Rough figures, taken from calculations and perturbed at random.

In approximate PBE0, the transition level above valence band (+2/+1) associated with the carbon–nitrogen complex (C_N–N_O) in Si2N2O (Cmc21, #36) is about 0.15 eV.
For Al on Zr's site next to C on O's site in HfZrO4 (Pc, an ordered alloy), the approximate HSE06 hybrid DFT transition level above valence band (+3/0) is 3.56 eV.
The transition level above valence band (-2/-6) that approximate HSE06 hybrid DFT assigns to the fluorine–tantalum complex (F_O–Ta_Hf) in ordered Hf0.5Zr0.5O2 (Pc, #7, ordered alloy structure) (remark: F_O–Ta_Hf(-6) may not be converged; some electrons of F_O–Ta_Hf(-6) may be the host's own) is about 4.9 eV.
For As on Si's site next to interstitial H in alpha-quartz SiO2 (P3221) (remark: As_Si–H_i(+2) is lower with its parts further apart), the transition level above valence band (+2/0) expected from approximate HSE06 hybrid DFT is 2.3 eV.
The approximate HSE06 hybrid DFT data give the transition level above valence band (0/-1) for gallium replacing zirconium (Ga_Zr) in m-ZrO2 as 0.30 eV.
Density functional theory with approximate HSE06 hybrid DFT puts the transition level above valence band (-2/-4) for the calcium–silicon complex (Ca_Al–Si_Al) in corundum (Al2O3) (remark: some electrons of Ca_Al–Si_Al(-4) may be the host's own; the host may rearrange around Ca_Al–Si_Al(-4)) at about 8.33 eV.
